Q: What does ML-r2SCAN+rVV10 give for Fm-3m SrO(100) on Fd-3m Si(110) (remark: this method failed a lab check)?
A: The work of interfacial separation is 0.96 J m⁻².

Q: What does ML-r2SCAN+rVV10 give for a monoclinic Nb2Se(100)/tetragonal Zr2Ni(101) junction (remark: this method failed a lab check)?
A: The work of interfacial separation is 2.69 J m⁻².

Q: What does ML-r2SCAN+rVV10 give for a cubic LaSn3(111)/CsCl-type LiTl(110) junction (remark: this method failed a lab check)?
A: The work of interfacial separation is 1.11 J m⁻².

Q: What does ML-r2SCAN+rVV10 give for a cubic NaF(100)/orthorhombic ZnSb(001) junction (remark: this method failed a lab check)?
A: The work of interfacial separation is 0.18 J m⁻².

Task: estimate the ML-r2SCAN+rVV10 result for a cubic Laves phase PrPt2(111)/monoclinic MgGeO3(110) junction (remark: this method failed a lab check).
Answer: work of interfacial separation 1.85 J m⁻²

Q: What does ML-r2SCAN+rVV10 give for an orthorhombic SrZnO2(001)/cubic Pd13Te3(111) junction (remark: this method failed a lab check)?
A: The work of interfacial separation is 1.52 J m⁻².

Task: estimate the ML-r2SCAN+rVV10 result for a cubic SiGe(110)/γ-AgI(110) junction (remark: this method failed a lab check).
Answer: work of interfacial separation 0.80 J m⁻²

Task: estimate the ML-r2SCAN+rVV10 result for a tetragonal MgF2(110)/orthorhombic CaTiO3(001) junction (remark: this method failed a lab check).
Answer: work of interfacial separation 1.27 J m⁻²

Task: estimate the ML-r2SCAN+rVV10 result for a cubic Nb3Pt(100)/orthorhombic Sc2Se3(001) junction (remark: this method failed a lab check).
Answer: work of interfacial separation 2.04 J m⁻²

Task: estimate the ML-r2SCAN+rVV10 result for a tetragonal GeO2(110)/antifluorite K2Te(111) junction (remark: this method failed a lab check).
Answer: work of interfacial separation 0.49 J m⁻²

Task: estimate the ML-r2SCAN+rVV10 result for a hexagonal Ni3N(0001)/orthorhombic BaMgF4(010) junction (remark: this method failed a lab check).
Answer: work of interfacial separation 0.52 J m⁻²

Q: What does ML-r2SCAN+rVV10 give for a hexagonal Ti(10-10)/rhombohedral RbYS2(10-14) junction (remark: this method failed a lab check)?
A: The work of interfacial separation is 1.41 J m⁻².

Task: estimate the ML-r2SCAN+rVV10 result for a fcc Al(100)/tetragonal BaMoO4(112) junction, lattice match 2 (remark: this method failed a lab check).
Answer: work of interfacial separation 0.76 J m⁻²

Q: What does ML-r2SCAN+rVV10 give for a hexagonal Sr(0001)/β-Lu2Si2O7(110) junction (remark: this method failed a lab check)?
A: The work of interfacial separation is 0.83 J m⁻².

Task: estimate the ML-r2SCAN+rVV10 result for an antifluorite Li2O(111)/L12 NbRh3(100) junction (remark: this method failed a lab check).
Answer: work of interfacial separation 1.54 J m⁻²

Q: What does ML-r2SCAN+rVV10 give for a cubic CdSe(110)/orthorhombic KAuO2(010) junction (remark: this method failed a lab check)?
A: The work of interfacial separation is 0.20 J m⁻².

Task: estimate the ML-r2SCAN+rVV10 result for a tetragonal MoSi2(001)/trigonal Ti3O(0001) junction (remark: this method failed a lab check).
Answer: work of interfacial separation 4.85 J m⁻²

Task: estimate the ML-r2SCAN+rVV10 result for F-43m CdSe(110) on Fm-3m Rb2Te(110), fit 2 (remark: this method failed a lab check).
Answer: work of interfacial separation 0.51 J m⁻²

Q: What does ML-r2SCAN+rVV10 give for a cubic InSb(110)/cubic AlP(110) junction (remark: this method failed a lab check)?
A: The work of interfacial separation is 0.64 J m⁻².

Task: estimate the ML-r2SCAN+rVV10 result for a C15 YNi2(100)/cubic Si(111) junction (remark: this method failed a lab check).
Answer: work of interfacial separation 3.57 J m⁻²

Q: What does ML-r2SCAN+rVV10 give for a rock-salt CdO(100)/tetragonal CuGaS2(110) junction (remark: this method failed a lab check)?
A: The work of interfacial separation is 0.83 J m⁻².

Task: estimate the ML-r2SCAN+rVV10 result for Fm-3m Pt(111) on Pm-3m TlF(110) (remark: this method failed a lab check).
Answer: work of interfacial separation 1.06 J m⁻²

Task: estimate the ML-r2SCAN+rVV10 result for a hexagonal Y5Ge3(10-10)/cubic TiN(100) junction (remark: this method failed a lab check).
Answer: work of interfacial separation 1.85 J m⁻²

Q: What does ML-r2SCAN+rVV10 give for a palmierite-type Ba3V2O8(01-12)/trigonal SiO2(10-10) junction (remark: this method failed a lab check)?
A: The work of interfacial separation is 2.33 J m⁻².